Learned estimates of DFT results for possibly hypothetical materials:

[ML-r²SCAN + spin-orbit coupling] Ag2(SO3)(SO4) (I-42d): linear-in-k valence-band spin-splitting parameter = 0.0840 eV Å